{"compound": "Sb6CuTe2", "space_group": "P-62m", "method": "ML-r2SCAN", "interband ε2 (1 eV)": 65}
{"compound": "OsRhTe4", "space_group": "P2/m", "method": "ML-r2SCAN+rVV10", "interband ε2 (1 eV)": 13.0}
{"compound": "Rh2Si6Sr3Tl", "space_group": "P6/mmm", "method": "ML-r2SCAN", "interband ε2 (1 eV)": 21.5}
{"compound": "InSc2Zn", "space_group": "P4/mmm", "method": "ML-r2SCAN", "interband ε2 (1 eV)": 20.6}